Estimated by a model fitted to DFT

[ML-HSE06 hybrid DFT] zinc-blende Si0.5Ge0.5, complex of a Co interstitial and a Ga-on-Si substitution, ordered alloy: pairing energy for EF at midgap (energy cost of separating the pair) = 0.41 eV
[ML-HSE06 hybrid DFT] InGaZnO4 [P2/m], Al on Zn's site next to Si on O's site, an ordered alloy: pairing energy for (Al_Zn–Si_O)[−] from Al_Zn[+] + Si_O[2−] (energy cost of separating the pair) = 1.13 eV
[surrogate HSE06 hybrid DFT] monoclinic hafnium oxide, complex of a Cu interstitial and a Nb-on-Hf substitution: pairing energy for Fermi level at the host's own trapped hole's level (energy cost of separating the pair) = -0.8 eV
[ML-estimated HSE06 hybrid DFT] zinc selenide (ZnSe), complex of a C interstitial and a Na-on-Zn substitution: pairing energy for (Na_Zn–C_i)[0] from Na_Zn[−] + C_i[+] (energy cost of separating the pair) = 0.84 eV
[ML-HSE06 hybrid DFT] hexagonal lanthanum oxide [P-3m1], complex of an O self-interstitial and a Ba-on-La substitution: pairing energy for (Ba_La–O_i)[−] from Ba_La[−] + O_i[0] (energy cost of separating the pair) = 0.31 eV
[ML-estimated HSE06 hybrid DFT] HfZrO4 [Pc], C on Zr's site next to La on Zr's site, an ordered alloy: pairing energy for (C_Zr–La_Zr)[2+] from C_Zr[2+] + La_Zr[0] (energy cost of separating the pair) = 1.23 eV
[estimated HSE06 hybrid DFT] cubic scandium oxide [Ia-3], complex of a Sc vacancy and a Sc vacancy: pairing energy for (V_Sc–V_Sc)[3−] from V_Sc[3−] + V_Sc[0] (energy cost of separating the pair) = 1.05 eV
[estimated HSE06 hybrid DFT] alpha-quartz SiO2 [P3221], C on O's site next to Y on Si's site: pairing energy for (C_O–Y_Si)[+] from C_O[2+] + Y_Si[−] (energy cost of separating the pair) = 4.74 eV
[ML-estimated HSE06 hybrid DFT] gallium phosphide (GaP), complex of a Na interstitial and a N interstitial: pairing energy for neutral defects (energy cost of separating the pair) = 2.09 eV
[ML-predicted HSE06 hybrid DFT] hafnon (hafnium silicate), complex of a S-on-O substitution and a Re-on-Si substitution: pairing energy for (Re_Si–S_O)[+] from Re_Si[+] + S_O[0] (energy cost of separating the pair) = 0.71 eV
[estimated HSE06 hybrid DFT] monoclinic zirconia [P21/c], complex of a F interstitial and a S-on-O substitution: pairing energy for (S_O–F_i)[6+] from S_O[6+] + F_i[0] (energy cost of separating the pair) = 1.59 eV
[ML-predicted HSE06 hybrid DFT] aluminum nitride (AlN), complex of a Mn interstitial and an As-on-N substitution: pairing energy for neutral defects (energy cost of separating the pair) = 0.34 eV